Properties predicted by machine learning for real and hypothetical materials (not calculations)

* monolayer ZrS$_3$ contacted by Al(100): ML-r²SCAN+rVV10 with HSE06 band edges (remark: this method failed a lab check) φ$_{Bn}$ 0.11 eV
* monolayer PtS$_2$ contacted by Al(110): ML-r²SCAN+rVV10 with HSE06 band edges (remark: this method failed a lab check) φ$_{Bn}$ 0.97 eV
* monolayer BiOCl on ZrSiTe: ML-r²SCAN+rVV10 with HSE06 band edges (remark: this method failed a lab check) φ$_{Bn}$ 0.21 eV
* monolayer MoSe$_2$ contacted by 1T-TaSe$_2$: ML-r²SCAN+rVV10 with HSE06 band edges (remark: this method failed a lab check) φ$_{Bn}$ 1.13 eV
* monolayer InSe contacted by NiTe$_2$: ML-r²SCAN+rVV10 with HSE06 band edges (remark: this method failed a lab check) φ$_{Bn}$ 0.55 eV
* monolayer PtSe$_2$ contacted by V(110): ML-r²SCAN+rVV10 with HSE06 band edges (remark: this method failed a lab check) φ$_{Bn}$ 1.48 eV
* monolayer MoTe$_2$ contacted by Pt(110): ML-r²SCAN+rVV10 with HSE06 band edges (remark: this method failed a lab check) φ$_{Bn}$ 0.81 eV
* monolayer BiOI on ZrSiSe: ML-r²SCAN+rVV10 with HSE06 band edges (remark: this method failed a lab check) φ$_{Bn}$ 0.11 eV
* monolayer PdS2 on Co(0001): ML-r²SCAN+rVV10 with HSE06 band edges (remark: this method failed a lab check) φ$_{Bn}$ 0.76 eV
* monolayer HfSe2 on TiC(100): ML-r²SCAN+rVV10 with HSE06 band edges (remark: this method failed a lab check) φ$_{Bn}$ 0.24 eV
* monolayer TiS$_3$ contacted by Ta$_2$Se: ML-r²SCAN+rVV10 with HSE06 band edges (remark: this method failed a lab check) φ$_{Bn}$ 0.23 eV
* monolayer GaS contacted by Y(0001): ML-r²SCAN+rVV10 with HSE06 band edges (remark: this method failed a lab check) φ$_{Bn}$ 1.59 eV
* monolayer MoTe$_2$ contacted by Pt(100): ML-r²SCAN+rVV10 with HSE06 band edges (remark: this method failed a lab check) φ$_{Bn}$ 0.82 eV
* monolayer SnS2 on VTe2: ML-r²SCAN+rVV10 with HSE06 band edges (remark: this method failed a lab check) φ$_{Bn}$ 0.26 eV
* monolayer ZrS$_3$ contacted by HfN(100): ML-r²SCAN+rVV10 with HSE06 band edges (remark: this method failed a lab check) φ$_{Bn}$ 0.14 eV
* monolayer MoSSe (S side down) contacted by Al(100): ML-r²SCAN+rVV10 with HSE06 band edges (remark: this method failed a lab check) φ$_{Bn}$ 0.39 eV
* monolayer SnS contacted by Zn(10$\bar{1}$0): ML-r²SCAN+rVV10 with HSE06 band edges (remark: this method failed a lab check) φ$_{Bn}$ 0.94 eV
* monolayer MoS$_2$ contacted by ZrTe$_2$: ML-r²SCAN+rVV10 with HSE06 band edges (remark: this method failed a lab check) φ$_{Bn}$ 0.82 eV
* monolayer h-BN contacted by Ag(111): ML-r²SCAN+rVV10 with HSE06 band edges (remark: this method failed a lab check) φ$_{Bn}$ 2.67 eV
* monolayer SnSe$_2$ contacted by AuAl$_2$(111): ML-r²SCAN+rVV10 with HSE06 band edges (remark: this method failed a lab check) φ$_{Bn}$ 0.07 eV
* monolayer MoSi$_2$N$_4$ contacted by HfN(100): ML-r²SCAN+rVV10 with HSE06 band edges (remark: this method failed a lab check) φ$_{Bn}$ -0.15 eV
* monolayer α-In2Se3 (tetrahedral In down) on ZrTe2: ML-r²SCAN+rVV10 with HSE06 band edges (remark: this method failed a lab check) φ$_{Bn}$ 1.02 eV
* monolayer SnS$_2$ contacted by VS$_2$: ML-r²SCAN+rVV10 with HSE06 band edges (remark: this method failed a lab check) φ$_{Bn}$ 0.61 eV
* monolayer GeSe contacted by IrTe$_2$: ML-r²SCAN+rVV10 with HSE06 band edges (remark: this method failed a lab check) φ$_{Bn}$ 1.53 eV